Learned estimates of DFT results for materials that may not exist (not simulated directly):

ML-r²SCAN+U run on trigonal LaCrAs2O8 (space group P-3m1) finished: estimated direct band gap deformation potential ∂Eg,dir/∂ln V = -2.1 eV
ML-r²SCAN+rVV10 run on monoclinic ScAuPbSe3 (space group P21/m) finished: estimated direct band gap deformation potential ∂Eg,dir/∂ln V = 1.6 eV
ML-r²SCAN+rVV10 run on monoclinic InPSe2S2 (space group C2) finished: estimated direct band gap deformation potential ∂Eg,dir/∂ln V = 1.3 eV
ML-r²SCAN run on orthorhombic HfY2BaN4 (space group Cmcm) finished: estimated direct band gap deformation potential ∂Eg,dir/∂ln V = 1.5 eV
ML-r²SCAN+rVV10 run on monoclinic Ga2Ca5Si3As8 (space group C2/m) finished: estimated direct band gap deformation potential ∂Eg,dir/∂ln V = 1.5 eV
ML-r²SCAN+U run on MgHg2V2O8 (space group Amm2) finished: estimated direct band gap deformation potential ∂Eg,dir/∂ln V = -0.1 eV
ML-r²SCAN+rVV10 run on Y2GeF2 (space group R-3m) finished: estimated direct band gap deformation potential ∂Eg,dir/∂ln V = -0.1 eV
ML-r²SCAN run on monoclinic Ti7ZrMg16O32 (space group C2) finished: estimated direct band gap deformation potential ∂Eg,dir/∂ln V = -1.0 eV